ML-r²SCAN predicts that orthorhombic Tb₃TcO₇ [C222₁] (remark: without LO-TO splitting) has a highest optical phonon frequency at Γ of 789 cm⁻¹.
ML-r²SCAN+rVV10 gives tetragonal MgInGaSe₄ [I4̄] (remark: without LO-TO splitting) a highest optical phonon frequency at Γ of 292 cm⁻¹.